Estimated by a model fitted to DFT

Within ML-estimated HSE06, Y migration by the vacancy mechanism in HfO2 [P21/c] (monoclinic, on Hf's site, paired with a vacancy of Hf, charge -5) is found to have a diffusion barrier of 2.69 eV.
Within surrogate HSE06, a complex of the Mg-on-Si substitution and one Ca atom in place of a host Si atom at nearest-neighbour separation in 4H-SiC is found to have a fixed-charge binding energy for Ca_Si(-1) + Mg_Si(-2) → Ca_Si–Mg_Si(-3) of -0.48 eV.
Within ML-HSE06, a single Br atom replacing O and B at a site normally held by Al on neighbouring sites in sapphire (Al2O3) (remark: shallow levels aren't counted) is found to have a thermodynamic -1/-3 level above the valence band of 7.75 eV.
Within estimated HSE06, C on the Zr sublattice in the first coordination shell of N occupying one O site in monoclinic ZrO2 is found to have a binding energy when E_F lies at the host's own trapped hole's level of 2.45 eV.